We used a machine-learned model to estimate what the named method would give for every value below; these are not calculations or measurements. Some random noise has been added.

For the Mn_i defect in the interfacial region of Tl/Ge(111) (remark: an idealized interface), the solute segregation energy (energy with the dopant at its preferred interface site less that with it in the semiconductor) expected from ML-predicted r²SCAN is -1.39 eV.
Modelling substitutional As on the Ge site at the junction of PdGe and Ge(111) (remark: an idealized interface) with ML-predicted r²SCAN, one finds that the segregation energy per dopant atom is -1.1 eV.
For an interface between WGe$_2$ and Si(110) containing Sb occupying one Si site (remark: an idealized interface), the ML-predicted r²SCAN solute segregation energy (energy with the dopant at its preferred interface site less that with it in the semiconductor) is about -1.33 eV.
In ML-predicted r²SCAN, the best-site segregation energy associated with Ta at an interstitial site at the boundary between SiGe(110) and a film of Ta (remark: an idealized interface) is -2.6 eV.
Next is the N interstitial at the interface that Si(001) forms with V$_3$Ge (remark: an idealized interface), where ML-predicted r²SCAN puts the interfacial dopant segregation energy at -2.19 eV.
If ML-predicted r²SCAN is used for an interstitial Au atom where LaCu$_2$ meets Si(001) (remark: an idealized interface), the resulting minimum segregation energy (interface minus semiconductor interior, at the most favourable site) is about -3.27 eV.
What does ML-predicted r²SCAN give for the segregation energy per dopant atom of Zn at an interstitial site at the boundary between SiGe(110) and a film of Ir (remark: an idealized interface)? -2.4 eV.
Estimated solute segregation energy (energy with the dopant at its preferred interface site less that with it in the semiconductor) for the Ru_i defect at an interface site in the LaZn (relaxed from COD 9008827)/SiGe(110) stack (remark: an idealized interface) (ML-predicted r²SCAN): -2.7 eV.
The predicted segregation energy per atom (most stable interface position minus a position inside the semiconductor) for the TiZrO$_4$/Ge(001) interface with interstitial S (remark: an idealized interface; a learned potential made the glass), using ML-predicted r²SCAN, is -1.7 eV.
Applied to the Ag_i defect sitting between the ScGe film and the SiGe(001) surface (remark: an idealized interface), ML-predicted r²SCAN gives the segregation energy (final minus initial energy as the dopant leaves the semiconductor interior for the best interface site) as -1.04 eV.
System: one Mn atom in an interstitial position at the boundary between Si$_3$Ge(001) and a film of Ga$_2$O$_3$ (remark: an idealized interface; a learned potential made the glass); functional: ML-predicted r²SCAN; interface segregation energy: about -0.1 eV.
Using ML-predicted r²SCAN, we find that the segregation energy for an interstitial Ni atom where W meets SiGe(110) (remark: an idealized interface) is -2.00 eV.
The ML-predicted r²SCAN number for the interface segregation energy (lowest-energy interface site minus semiconductor bulk site) of a single Pd interstitial at the interface of Sc$_3$Si$_5$ (AlB2 type with ordered vacancies) on SiGe(001) (remark: an idealized interface) is -2.2 eV.
